Machine-learning estimates, not calculations

formula & space group & case & functional & remark & result \\
\hline
w-aluminium nitride & - & defect pair of a substitutional Ta impurity at the Al site and a substitutional Zn impurity at the Al site & ML-DFT-HSE06 & - & E_bind (neutral pair from neutral constituents, positive = bound) 4.17 eV \\
2H-MoS2 & P63/mmc & W on Mo's site next to interstitial Mn & estimated DFT-HSE06 & shallow levels aren't counted & transition level ε(+/2+) measured down from the CBM 0.62 eV \\
h-BN & P63/mmc & Ca on B's site next to N on B's site & ML-DFT-HSE06 & - & E_bind (E_F at the VBM, positive = bound) 1.28 eV \\
zinc-blende gallium(III) arsenide & - & defect pair of a substitutional Sc impurity at the Ga site and a substitutional Zn impurity at the Ga site & ML-predicted DFT-HSE06 & - & E_bind (E_F at the VBM, positive = bound) 0.01 eV \\
diamond cubic elemental silicon & Fd-3m, no. 227 & defect pair of Be in an interstitial position and vanadium in an interstitial position & surrogate DFT-HSE06 & - & E_bind (neutral pair from neutral constituents, positive = bound) 1.11 eV \\
wurtzite ZnO & P63mc & interstitial H next to interstitial Li & ML-estimated DFT-HSE06 & - & E_bind (H_i^• + Li_i^• + 2 e⁻ → (H_i-Li_i)^×, positive = bound) -0.32 eV \\
monoclinic hafnium dioxide & - & defect pair of a substitutional Ag impurity at the Hf site and a substitutional Mo impurity at the Hf site & surrogate DFT-HSE06 & shallow levels aren't counted & transition level ε(-/0) measured from the VBM 1.55 eV \\
rhombohedral lanthanum aluminum oxide & - & defect pair of a substitutional W impurity at the La site and H in an interstitial position & ML-estimated DFT-HSE06 & - & E_bind (W_La^•• + H_i^• → (W_La-H_i)^•••, positive = bound) 0.29 eV \\
cuprite dicopper oxide & - & migration of the Re interstitial, triply positive & ML-estimated DFT-r2SCAN & - & migration barrier 1.08 eV \\
2H-WSe2 & P63/mmc & C on W's site next to N on Se's site & ML-estimated DFT-HSE06 & shallow levels aren't counted & transition level ε(-/0) measured from the VBM 0.36 eV \\
zinc-blende gallium(III) antimonide & - & migration of the Si interstitial, net charge 0 & ML-predicted DFT-HSE06 & - & migration barrier 0.61 eV \\
hafnium zirconate (HfZrO4) & Pc, no. 7 & defect pair of a substitutional Na impurity at the Zr site and the O self-interstitial, an ordered alloy & ML-predicted DFT-HSE06 & shallow levels aren't counted & transition level ε(-/0) measured down from the CBM 4.37 eV \\
CuAu-type InGaAs2 & - & defect pair of a substitutional Be impurity at the Ga site and a substitutional Hf impurity at the Ga site, an ordered alloy & estimated DFT-HSE06 & - & E_bind (E_F at the VBM, positive = bound) 0.31 eV \\
cubic gallium(III) phosphide & - & defect pair of a substitutional La impurity at the Ga site and a substitutional Mg impurity at the Ga site & estimated DFT-HSE06 & - & E_bind (La_Ga^× + Mg_Ga′ → (La_Ga-Mg_Ga)′, positive = bound) 0.02 eV \\
sapphire (aluminium oxide) & - & defect pair of a substitutional Hf impurity at the Al site and a substitutional Ta impurity at the Al site & surrogate DFT-HSE06 & - & E_bind (Hf_Al^• + Ta_Al^•• → (Hf_Al-Ta_Al)^•••, positive = bound) -0.76 eV \\
zinc-blende InP & F-43m & As on In's site next to Li on In's site & ML-predicted DFT-HSE06 & - & E_bind (As_In^•• + Li_In′′ → (As_In-Li_In)^×, positive = bound) 1.22 eV \\
c-boron monoarsenide & - & defect pair of a substitutional Ge impurity at the B site and a substitutional Ti impurity at the B site & ML-predicted DFT-HSE06 & - & E_bind (E_F at midgap, positive = bound) -0.13 eV \\
4H-carborundum & P6_3mc, no. 186 & defect pair of a substitutional Sc impurity at the Si site and Cr in an interstitial position & ML-estimated DFT-HSE06 & shallow levels aren't counted & transition level ε(0/+) measured from the VBM 1.58 eV \\
α-germanium & - & Hf-vacancy complex & surrogate DFT-HSE06 & shallow levels aren't counted & transition level ε(2-/-) measured from the VBM 0.29 eV \\
α-quartz silicon dioxide & P3_221, no. 154 & defect pair of a substitutional N impurity at the O site and a substitutional Se impurity at the O site & surrogate DFT-HSE06 & shallow levels aren't counted & transition level ε(+/2+) measured down from the CBM 6.71 eV \\
monoclinic gallia & - & defect pair of a substitutional Nb impurity at the Ga site and Li in an interstitial position & surrogate DFT-HSE06 & shallow levels aren't counted & transition level ε(2+/3+) measured from the VBM 2.46 eV \\
disilicon dinitride oxide (Si2N2O) & Cmc2_1, no. 36 & defect pair of a substitutional As impurity at the Si site and C in an interstitial position & ML-estimated DFT-HSE06 & shallow levels aren't counted & transition level ε(0/+) measured from the VBM 2.97 eV \\
monoclinic zirconium oxide & P2_1/c, no. 14 & defect pair of a substitutional Ga impurity at the Zr site and a substitutional Re impurity at the Zr site & ML-DFT-HSE06 & shallow levels aren't counted & transition level ε(2+/3+) measured from the VBM 0.22 eV \\
cubic zinc(II) selenide & - & defect pair of a substitutional Ca impurity at the Zn site and a substitutional Cl impurity at the Se site & ML-DFT-HSE06 & - & E_bind (E_F at midgap, positive = bound) 0.3 eV \\